Machine-learning estimates for known or invented materials (not first-principles results)

Q: What does ML-r²SCAN with hybrid band edges give for an a-Ga0.8Ta0.2O1.7 gate dielectric on GaN (remark: a learned potential made the glass; this method failed a lab check)?
A: The conduction-edge offset (Ga0.8Ta0.2O1.7 relative to GaN) is 0.98 eV.

Task: estimate the ML-r²SCAN with hybrid band edges result for an a-Sn0.7Al0.3O1.59N0.18 gate dielectric on GaSb (remark: a learned potential made the glass; this method failed a lab check).
Answer: conduction-edge offset (Sn0.7Al0.3O1.59N0.18 relative to GaSb) -0.35 eV

Q: What does ML-r²SCAN with hybrid band edges give for an a-LaO0.91N0.39 gate dielectric on ML WSe2 (remark: a learned potential made the glass; this method failed a lab check)?
A: The conduction-edge offset (La1O0.91N0.39 relative to WSe2) is 1.91 eV.

Q: What does ML-r²SCAN with hybrid band edges give for an a-SnO1.71N0.19 gate dielectric on 4H-SiC (remark: a learned potential made the glass; this method failed a lab check)?
A: The conduction-edge offset (Sn1O1.71N0.19 relative to 4H-SiC) is -1.85 eV.

Task: estimate the ML-r²SCAN with hybrid band edges result for amorphous Al0.6Ta0.4O1.9 on monolayer WSe2 (remark: a learned potential made the glass; this method failed a lab check).
Answer: conduction-edge offset (Al0.6Ta0.4O1.9 relative to WSe2) 0.87 eV

Task: estimate the ML-r²SCAN with hybrid band edges result for an a-HfO1.45N0.36 gate dielectric on GaN (remark: a learned potential made the glass; this method failed a lab check).
Answer: conduction-edge offset (Hf1O1.45N0.36 relative to GaN) 1.32 eV

Q: What does ML-r²SCAN with hybrid band edges give for an a-Sn0.6Zr0.4O2 gate dielectric on GaN (remark: a learned potential made the glass; this method failed a lab check)?
A: The conduction-edge offset (Sn0.6Zr0.4O2 relative to GaN) is -0.27 eV.

Task: estimate the ML-r²SCAN with hybrid band edges result for an a-Zr0.7Al0.3O1.85 gate dielectric on InP (remark: a learned potential made the glass; this method failed a lab check).
Answer: conduction-edge offset (Zr0.7Al0.3O1.85 relative to InP) 2.37 eV

Q: What does ML-r²SCAN with hybrid band edges give for an a-P0.8Si0.2O2.4 gate dielectric on GaN (remark: a learned potential made the glass; this method failed a lab check)?
A: The conduction-edge offset (P0.8Si0.2O2.4 relative to GaN) is 4.78 eV.

Task: estimate the ML-r²SCAN with hybrid band edges result for an a-Sr0.8Si0.2O1.2 gate dielectric on ML WS2 (remark: a learned potential made the glass; this method failed a lab check).
Answer: conduction-edge offset (Sr0.8Si0.2O1.2 relative to WS2) 3.17 eV

Q: What does ML-r²SCAN with hybrid band edges give for an a-Y0.8Sr0.2O1.2N0.13 gate dielectric on Si3Ge (remark: a learned potential made the glass; this method failed a lab check)?
A: The conduction-edge offset (Y0.8Sr0.2O1.2N0.13 relative to Si3Ge) is 1.48 eV.

Q: What does ML-r²SCAN with hybrid band edges give for an a-Zr0.6Y0.4O1.8 gate dielectric on 4H-SiC (remark: a learned potential made the glass; this method failed a lab check)?
A: The conduction-edge offset (Zr0.6Y0.4O1.8 relative to 4H-SiC) is 0.27 eV.

Task: estimate the ML-r²SCAN with hybrid band edges result for an a-HfTiO4 gate dielectric on Si (remark: a learned potential made the glass; this method failed a lab check).
Answer: conduction-edge offset (HfTiO4 relative to Si) 0.50 eV

Task: estimate the ML-r²SCAN with hybrid band edges result for an a-Sm0.6Nb0.4O1.16N0.5 gate dielectric on GaN (remark: a learned potential made the glass; this method failed a lab check; 4f levels left out).
Answer: conduction-edge offset (Sm0.6Nb0.4O1.16N0.5 relative to GaN) 0.77 eV

Task: estimate the ML-r²SCAN with hybrid band edges result for an a-Zr0.9La0.1O1.95 gate dielectric on InGaSb2 (remark: a learned potential made the glass; this method failed a lab check).
Answer: conduction-edge offset (Zr0.9La0.1O1.95 relative to InGaSb2) 2.47 eV

Task: estimate the ML-r²SCAN with hybrid band edges result for amorphous Ti0.5Y0.5O1.27N0.32 on SiGe (remark: a learned potential made the glass; this method failed a lab check).
Answer: conduction-edge offset (Ti0.5Y0.5O1.27N0.32 relative to SiGe) 1.04 eV

Task: estimate the ML-r²SCAN with hybrid band edges result for an a-Ca0.7Sc0.3O1.15 gate dielectric on Si (remark: a learned potential made the glass; this method failed a lab check).
Answer: conduction-edge offset (Ca0.7Sc0.3O1.15 relative to Si) 1.40 eV

Task: estimate the ML-r²SCAN with hybrid band edges result for an a-Ba0.7Sm0.3O1.15 gate dielectric on GaN (remark: a learned potential made the glass; this method failed a lab check; 4f levels left out).
Answer: conduction-edge offset (Ba0.7Sm0.3O1.15 relative to GaN) 0.96 eV

Q: What does ML-r²SCAN with hybrid band edges give for an a-Ge2Nb2O9 gate dielectric on SiGe3 (remark: a learned potential made the glass; this method failed a lab check)?
A: The conduction-edge offset (Ge2Nb2O9 relative to SiGe3) is 1.08 eV.

Q: What does ML-r²SCAN with hybrid band edges give for an a-Zr0.6Ga0.4O1.31N0.33 gate dielectric on GaN (remark: a learned potential made the glass; this method failed a lab check)?
A: The conduction-edge offset (Zr0.6Ga0.4O1.31N0.33 relative to GaN) is 1.04 eV.

Task: estimate the ML-r²SCAN with hybrid band edges result for an a-Ga0.6Al0.4O1.09N0.27 gate dielectric on 4H-SiC (remark: a learned potential made the glass; this method failed a lab check).
Answer: conduction-edge offset (Ga0.6Al0.4O1.09N0.27 relative to 4H-SiC) -0.60 eV

Task: estimate the ML-r²SCAN with hybrid band edges result for an a-Sr0.7In0.3O1.15 gate dielectric on InAlAs2 (remark: a learned potential made the glass; this method failed a lab check).
Answer: conduction-edge offset (Sr0.7In0.3O1.15 relative to InAlAs2) 0.37 eV

Task: estimate the ML-r²SCAN with hybrid band edges result for an a-GaO0.91N0.39 gate dielectric on Si (remark: a learned potential made the glass; this method failed a lab check).
Answer: conduction-edge offset (Ga1O0.91N0.39 relative to Si) -0.66 eV

Task: estimate the ML-r²SCAN with hybrid band edges result for an a-In0.5Ge0.5O1.5N0.17 gate dielectric on 4H-SiC (remark: a learned potential made the glass; this method failed a lab check).
Answer: conduction-edge offset (In0.5Ge0.5O1.5N0.17 relative to 4H-SiC) -1.66 eV

Task: estimate the ML-r²SCAN with hybrid band edges result for an a-Ti0.7Si0.3O2 gate dielectric on SiGe (remark: a learned potential made the glass; this method failed a lab check).
Answer: conduction-edge offset (Ti0.7Si0.3O2 relative to SiGe) 0.92 eV

Q: What does ML-r²SCAN with hybrid band edges give for an a-Si2Ta2O9 gate dielectric on ML WSe2 (remark: a learned potential made the glass; this method failed a lab check)?
A: The conduction-edge offset (Si2Ta2O9 relative to WSe2) is 0.55 eV.

Task: estimate the ML-r²SCAN with hybrid band edges result for an a-Hf0.6Sc0.4O1.8 gate dielectric on GaSb (remark: a learned potential made the glass; this method failed a lab check).
Answer: conduction-edge offset (Hf0.6Sc0.4O1.8 relative to GaSb) 2.31 eV

Q: What does ML-r²SCAN with hybrid band edges give for an a-GaTaO4 gate dielectric on ML WS2 (remark: a learned potential made the glass; this method failed a lab check)?
A: The conduction-edge offset (GaTaO4 relative to WS2) is 0.93 eV.

Q: What does ML-r²SCAN with hybrid band edges give for amorphous Tb0.7Hf0.3O1N0.43 on GaN (remark: a learned potential made the glass; this method failed a lab check; 4f levels left out)?
A: The conduction-edge offset (Tb0.7Hf0.3O1N0.43 relative to GaN) is 1.07 eV.

Task: estimate the ML-r²SCAN with hybrid band edges result for amorphous Be0.9Sn0.1O1.1 on monolayer WS2 (remark: a learned potential made the glass; this method failed a lab check).
Answer: conduction-edge offset (Be0.9Sn0.1O1.1 relative to WS2) 1.99 eV

Task: estimate the ML-r²SCAN with hybrid band edges result for an a-Ga2O3 gate dielectric on Si3Ge (remark: a learned potential made the glass; this method failed a lab check).
Answer: conduction-edge offset (Ga2O3 relative to Si3Ge) -0.42 eV

Task: estimate the ML-r²SCAN with hybrid band edges result for an a-Sc0.7Si0.3O1.65 gate dielectric on InP (remark: a learned potential made the glass; this method failed a lab check).
Answer: conduction-edge offset (Sc0.7Si0.3O1.65 relative to InP) 3.13 eV